# Approximate values from a learned model for real and hypothetical materials (not calculations)

crystal, space group, system, theory, remark, result
Mg3AlP3, Pnma, interstitial Al, ML-r2SCAN with HSE06 band edges, further charges may be stable, transition level ε(0/+) measured from the VBM 1.7 eV
calcium oxide (CaO), "P4₂/mnm, #136", oxygen monovacancy (V(O)), ML-DD-RSH-CAM, further charges may be stable, transition level ε(0/+) measured from the VBM 4.7 eV
Ge4Au3SeS3, Pm, "neutral Se vacancy, Se-rich", ML-r2SCAN+rVV10, -, formation enthalpy 1.6 eV
KAu₃Se₂, "P3̄m1, #164", -, ML-r2SCAN meta-GGA, -, clamped-ion permittivity ε∞ computed with the r2SCAN functional 6.8
Hf₃Co₃Ni₅Pt₅, "P6̄2m, #189", "neutral cobalt monovacancy (V(Co)), Co-rich conditions", ML-r2SCAN meta-GGA, -, formation enthalpy 1.3 eV
B in Ir at 850 K, -, -, ML-r2SCAN meta-GGA, -, Gibbs energy of GB segregation -1.6 eV
NiZnSi2, P21/m, (111) surface, ML-RPBE, -, RPBE ΔE_ads(*C) 2.9 eV
MoFe₂P₁₂, "Pbcn, #60", germanium atom occupying a phosphorus lattice site (Ge(P)), ML-HSE06 hybrid DFT, further charges may be stable, transition level ε(0/+) measured from the VBM 0.1 eV
Si₂Sn₂F₃, "R3̄m, #166", -, ML-r2SCAN meta-GGA, -, bulk elastic modulus 33 GPa
LaSrBi₂, "P6/mmm, #191", "bismuth–strontium anti-site defect pair, charge: 0", ML-r2SCAN+rVV10, -, formation energy of a pair of neighbouring anti-site defects 3.9 eV
Sr₁₄MnTe₃As₈, "Ibam, #72", -, ML-r2SCAN+rVV10, -, electron effective mass m* 0.6 mₑ
CrMnPd₆, "P4/mmm, #123", -, ML-r2SCAN meta-GGA, -, plasma energy ħω_p 3.9 eV
YCu2 on Ga2AsSb(001), -, -, ML-r2SCAN with HSE06 band edges, this method failed a lab check, Schottky barrier height for electrons -0.2 eV
ordered InAs₀.₅P₀.₅ (110) surface, "I4̄2d, #122", -, an ML model of the study of adsorption in HSE06+D4 (starting from r2SCAN's structures), -, HSE06-D4 adsorption energy of OH 0.2 eV
Mo₃SnO₆, "Ia3̄, #206", -, ML-r2SCAN+rVV10, -, bulk elastic modulus 152 GPa
amorphous La53Ge26Al21 oxide, -, -, ML-r2SCAN meta-GGA, a learned potential made the glass, energy of formation per atom -3.2 eV/atom
Hg2Ge2AsP3, C2, "Li on Hg's site, in the growth that favours it most", ML-r2SCAN with HSE06 band edges, further charges may be stable, defect formation energy with EF halfway between the VBM and CBM 0.5 eV
YNiSb(110) (F4̄3m)/WS₂(0001) (P6₃/mmc) stack, -, -, ML-r2SCAN+rVV10 with HSE06 band edges, -, valence band discontinuity ΔEv (positive if higher in YNiSb) 1.0 eV
ZrSe₃(001) (P2₁/m)/Ag₂SO₄(011) (Fddd) stack, -, -, ML-r2SCAN+rVV10 with HSE06 band edges, -, valence band discontinuity ΔEv (positive if higher in ZrSe₃) 0.4 eV
Zr₁₃.₄Si₉.₅Hf₆.₂Ta₃.₆O₆₇.₃ glass, -, -, ML-r2SCAN with HSE06's shift, a learned potential made the glass; this method failed a lab check, estimated Tauc-plot optical bandgap 5.2 eV
CsRb₂YF₆, "Pccn, #56", rubidium-on-cesium antisite (Rb(Cs)), ML-r2SCAN with HSE06 band edges, further charges may be stable, acceptor ionization energy (-/0) 7.8 eV
amorphous N61Zr24B9Fe6, -, -, ML-r2SCAN meta-GGA, a learned potential made the glass; the modulus is about 15% above a fully relaxed glass's, modulus of elasticity in tension 141 GPa
Ag₂SiS₃(001) (P2₁/c)/Xe(100) (Fm3̄m) stack, -, -, ML-r2SCAN+rVV10 with HSE06 band edges, -, valence band discontinuity ΔEv (positive if higher in Ag₂SiS₃) 2.2 eV
Al₁₉.₄Mg₁₁.₇Hf₉.₃O₅₉.₅ glass, -, -, ML-r2SCAN meta-GGA, a learned potential made the glass, low-frequency dielectric constant 12
SrCa2Al3As3Se3, R3m, -, ML-HSE06 hybrid DFT, -, estimated E_gap 1.8 eV
Ir(001) on Li2O(110) (antifluorite structure), -, -, ML-r2SCAN+rVV10, this method failed a lab check, W_sep 1.7 J m⁻²
SiP, Cmc21, "C on P's site, in the growth that favours it most", ML-r2SCAN+rVV10 with HSE06 band edges, further charges may be stable, defect formation energy with EF halfway between the VBM and CBM 1.9 eV
SrBe₂Al₂As₄ (100) surface, "P4/m, #83", -, ML-r2SCAN meta-GGA, -, ionization energy 4.5 eV
Fe₇ZnAl₄, "P3̄m1, #164", -, ML-r2SCAN meta-GGA, -, plasma energy ħω_p 5.5 eV
"SrAgAs(0001) (P6̄2m) contacted by TaN(101̄0) (P6̄m2), lattice match 2", -, -, ML-r2SCAN+rVV10 with HSE06 band edges, this method failed a lab check, Schottky barrier height for electrons 0.5 eV
tin (Sn), "I4₁/amd, #141", dilute limit of Ta doping, ML-r2SCAN meta-GGA, -, solution energy relative to the elemental solute 2.2 eV
"CoAsS(010) (Pca2₁)/BaSnO₃(110) (Pm3̄m), lattice match 2", -, -, ML-r2SCAN+rVV10, this method failed a lab check, W_sep 1.2 J m⁻²